## tetragonal strontium vanadium tungsten oxide (Sr2VWO6) (P4/mmm, No. 123)
ML-r²SCAN results
volume: 12.4 Å3/atom

## monoclinic magnesium manganese cobalt fluoride (MgMnCoF6) (C2, No. 5)
ML-r2SCAN+U results
volume: 12.2 Å3/atom

## tetragonal intermetallic Zr2MoIn (P4/mmm, No. 123)
ML-r²SCAN results
volume: 20.5 Å3/atom

## orthorhombic intermetallic PmAgGa (Imm2, No. 44)
ML-r²SCAN results
volume: 22.2 Å3/atom